Estimated by a model fitted to DFT

Crystal & Case & Functional & E_bind (positive means attraction) for neutral pair from neutral constituents [eV] \\
\hline
fluorite CaF2 & (Al_Ca–F_Ca) defect complex & surrogate HSE & 5.13 \\